The following values are all machine-learning estimates of the named functional's results, rather than calculations or measurements. Some random noise has been added.

The pair dissociation energy (energy needed to split the neutral pair into isolated neutral defects) for an interstitial B atom paired with one S atom in an interstitial position at nearest-neighbour distance in SiGe, ordered as zinc blende (the real alloy is random), according to estimated HSE06, is 1.8 eV.
If estimated HSE06 is used for the 1NN complex of Mg at a site normally held by Ge with a single Pt atom replacing Ge in SiGe (F-43m) (remark: all defects neutral), the resulting defect-pair binding energy is 0.72 eV.
Applied to a complex of one vacancy and one S and three Sb on adjoining lattice sites in silicon (remark: all defects neutral), estimated HSE06 gives the total binding energy as 7.3 eV.
The binding energy (drop in energy from two distant neutral defects to one neutral pair) that estimated HSE06 assigns to a single Ca atom replacing Ge in the first coordination shell of the V_Ge defect in SiGe (F-43m) is 2.8 eV.
Result for the Hf-on-Si substitution in the first coordination shell of the Sr-on-Si substitution in silicon, estimated HSE06 level, defect-pair binding energy (all species neutral, positive for attraction): 2.4 eV.
At the estimated HSE06 level, the pair binding energy (energy of the isolated neutral defects minus that of the neutral pair) for a single C atom replacing Si paired with B on the Ge sublattice at nearest-neighbour distance in SiGe, ordered as zinc blende (the real alloy is random) is about -0.5 eV.
Applied to Ge (Fd-3m) containing substitutional Cd on the Ge site and substitutional Ni as nearest neighbours, estimated HSE06 gives the binding energy (neutral pair relative to its separate neutral parts, positive if bound) as about 0.81 eV.
Within estimated HSE06, the defect-pair binding energy (all species neutral, positive for attraction) for Ge containing Pd substituting for Ge and substitutional Pd as nearest neighbours comes to 0.8 eV.
Here the total association energy (energy released when the vacancy and all dopants come together, all species neutral) for the dopant-decorated vacancy SnAl3V in Ge is given by estimated HSE06 as about 1.9 eV.
We consider a vacancy whose nearest neighbours include one Se and two Mg in silicon, for which the estimated HSE06 total binding energy (neutral cluster relative to all its separate neutral parts, positive if bound) is 6.85 eV.
We consider the Pt_Ge substitutional defect with the Li-on-Ge substitution as its nearest neighbour in SiGe, ordered as zinc blende (the real alloy is random), for which the estimated HSE06 pair binding strength (energy by which the neutral pair lies below its separate neutral constituents) is 0.5 eV.
What does estimated HSE06 give for the pairwise binding energy of the nearest-neighbour configuration of Se occupying one Ge site and an empty Ge lattice site in germanium (remark: all defects neutral)? 2.2 eV.
Within the estimated HSE06 approximation, the binding energy for P on the Ge sublattice and Na at an interstitial site side by side in Ge (remark: all defects neutral) takes the value about 0.64 eV.
Estimated complex binding energy (sum of the two neutral formation energies minus that of the neutral pair) for the 1NN complex of one Ta atom in place of a host Si atom with Y substituting for Si in silicon (estimated HSE06): 3.8 eV.
Result for SiGe (F-43m) containing substitutional W on the Ge site and the As-on-Ge substitution as nearest neighbours, estimated HSE06 level, pair dissociation energy (energy needed to split the neutral pair into isolated neutral defects): about 1.4 eV.
We consider a complex of one vacancy and one In and two B on adjoining lattice sites in Si (Fd-3m), for which the estimated HSE06 vacancy-dopant cluster binding energy (amount by which the neutral cluster lies below all its isolated neutral parts) is about 3.2 eV.
Estimated HSE06 | an extra Mo atom between lattice sites trapped by a single SbV defect in silicon | incremental binding energy (separate cluster and interstitial minus the combined complex, all neutral) | 2.9 eV
